Estimates from a network trained on simulations for known or invented materials (not calculations).

ML-r2SCAN gives hexagonal Ni<sub>6</sub>SrP<sub>4</sub> [P-6m2] a bare plasma frequency ω<sub>pl</sub> of 3.5 eV.
ML-r2SCAN predicts that rhombohedral Pd<sub>2</sub>LaSi [R-3m] has a bare plasma frequency ω<sub>pl</sub> of 5.2 eV.
ML-r2SCAN predicts that cubic GaPt<sub>12</sub>Mn<sub>3</sub> [Im-3m] has a bare plasma frequency ω<sub>pl</sub> of 4.8 eV.
ML-r2SCAN+rVV10 predicts that orthorhombic La<sub>3</sub>SiSb [Cmmm] has a bare plasma frequency ω<sub>pl</sub> of 1.9 eV.
ML-r2SCAN predicts that Y2MgAlSiRh5 [F-43m] has a bare plasma frequency ω<sub>pl</sub> of 3.6 eV.
ML-r2SCAN gives VFe4In2 [Pnnm] a bare plasma frequency ω<sub>pl</sub> of 3.2 eV.
ML-r2SCAN predicts that hexagonal RuPd<sub>2</sub>In<sub>3</sub>ZrHf<sub>5</sub> [P-6m2] has a bare plasma frequency ω<sub>pl</sub> of 2.8 eV.
ML-r2SCAN+rVV10 predicts that monoclinic HfSc<sub>2</sub>Sr<sub>3</sub>As<sub>6</sub> [C2/m] has a bare plasma frequency ω<sub>pl</sub> of 3.0 eV.
ML-r2SCAN gives LuPt2Mg [Cmmm] a bare plasma frequency ω<sub>pl</sub> of 6.2 eV.
ML-r2SCAN+rVV10 predicts that La3TlN [Pm-3m] has a bare plasma frequency ω<sub>pl</sub> of 3.2 eV.
ML-r2SCAN gives tetragonal AgIn<sub>2</sub>AlSc<sub>16</sub>Zr<sub>4</sub>Pm [I-4] a bare plasma frequency ω<sub>pl</sub> of 1.3 eV.
ML-r2SCAN predicts that orthorhombic In<sub>4</sub>NiP<sub>3</sub>Ru<sub>4</sub> [Imma] has a bare plasma frequency ω<sub>pl</sub> of 2.9 eV.
ML-r2SCAN predicts that Sr4GaCo10CuAg8 [Amm2] has a bare plasma frequency ω<sub>pl</sub> of 3.0 eV.
ML-r2SCAN predicts that La2Ir3CaGa4 [P-4m2] has a bare plasma frequency ω<sub>pl</sub> of 3.6 eV.
ML-r2SCAN gives LuMgIn [P-62m] a bare plasma frequency ω<sub>pl</sub> of 2.0 eV.
ML-r2SCAN gives cubic ReY [Pm-3m] a bare plasma frequency ω<sub>pl</sub> of 6.4 eV.
ML-r2SCAN gives orthorhombic ordered Sr<sub>0.5</sub>Ca<sub>0.5</sub>Co<sub>2</sub> [Immm] a bare plasma frequency ω<sub>pl</sub> of 3.2 eV.
ML-r2SCAN predicts that tetragonal Co<sub>3</sub>Be<sub>3</sub>Hf<sub>2</sub>Sr [I4/m] has a bare plasma frequency ω<sub>pl</sub> of 2.6 eV.
ML-r2SCAN gives hexagonal ZnCuSr [P-6m2] a bare plasma frequency ω<sub>pl</sub> of 5.8 eV.
ML-r2SCAN gives tetragonal BePt<sub>2</sub> [P4/mmm] a bare plasma frequency ω<sub>pl</sub> of 7.7 eV.
ML-r2SCAN gives HfPd15Pb4 [P4/mmm] a bare plasma frequency ω<sub>pl</sub> of 2.1 eV.
ML-r2SCAN gives orthorhombic Pd<sub>3</sub>AuNi<sub>2</sub>ZrHf<sub>2</sub> [Amm2] a bare plasma frequency ω<sub>pl</sub> of 3.4 eV.
ML-r2SCAN gives rhombohedral Au<sub>2</sub>SiSb [R-3m] a bare plasma frequency ω<sub>pl</sub> of 8.6 eV.
ML-r2SCAN gives YMgPt2Al2 [P-3m1] a bare plasma frequency ω<sub>pl</sub> of 5.7 eV.
ML-r2SCAN gives monoclinic In<sub>9</sub>Fe<sub>2</sub>Ba [Cm] a bare plasma frequency ω<sub>pl</sub> of 2.3 eV.
ML-r2SCAN gives monoclinic Ta<sub>3</sub>Cr<sub>2</sub>P<sub>6</sub>Pd<sub>4</sub>W<sub>3</sub> [C2/m] a bare plasma frequency ω<sub>pl</sub> of 2.0 eV.
ML-r2SCAN predicts that Sc2MoInC [P4/mmm] has a bare plasma frequency ω<sub>pl</sub> of 3.6 eV.
ML-r2SCAN+rVV10 predicts that monoclinic Sr<sub>5</sub>Y<sub>12</sub>Te<sub>5</sub>Pd<sub>2</sub> [C2/m] has a bare plasma frequency ω<sub>pl</sub> of 1.5 eV.
ML-r2SCAN predicts that MgPdGa [P-62m] has a bare plasma frequency ω<sub>pl</sub> of 5.4 eV.
ML-r2SCAN predicts that monoclinic CoCr<sub>3</sub>Hf<sub>2</sub> [C2/m] has a bare plasma frequency ω<sub>pl</sub> of 2.6 eV.
ML-r2SCAN gives tetragonal ScY<sub>4</sub>Te<sub>5</sub> [I4/m] a bare plasma frequency ω<sub>pl</sub> of 4.7 eV.
ML-r2SCAN predicts that tetragonal W<sub>6</sub>Fe<sub>3</sub>Zr<sub>2</sub>Ca<sub>3</sub>N<sub>14</sub> [I-42d] has a bare plasma frequency ω<sub>pl</sub> of 1.3 eV.